Hint: LiPrH4 [P-6, hexagonal] has an ML-estimated enthalpy of formation of -0.56 eV/atom.
In what follows, the ML-estimated thermal conductivity k of Te3As is taken as 0.73 W/(m K).
KZr0.15Te0.85F5 datasheet
ML-estimated static permittivity (typ.): 7.0
The ML-estimated fundamental band gap of Gd(GaS2)3, for what it's worth, is 3.09 eV.
// Eu3SnO: ML-estimated volume modulus is 46.8 GPa
Quick answer: Mg2As has a room-temperature ML-estimated band gap E_g of 0.69 electron volts.
Using SrCaZnSb2? Its ML-estimated Debye temperature θ_D is 199 K.
Worth remembering: ScAg(MoO4)2 has an ML-estimated band gap of 2.33 eV.
Inset: Fe4Sb2O9; ML-estimated elastic constant c33 = 188 GPa.
HfNbTaPtZrC5; ML-estimated Young's modulus; 324 GPa
Reminder to self: ML-estimated band gap of ErCoW2O9 = 1.9 eV.
The ML-estimated Debye temperature θ_D of CuZn2AlSe4 (F-43m, cubic), for what it's worth, is 250 K.
Mg0.25Cd0.75O has an ML-estimated bandgap of 2.6 eV.
Chapter 3 focuses on GeY4O7, with an ML-estimated formation enthalpy of -3.46 eV per atom.
"Zr0.6Ti0.4Se2 [P-3m1, trigonal]","ML-estimated band-gap energy","0.17 eV"
The ML-estimated refractive index n of CaGe2CO7 is generally given as 1.7.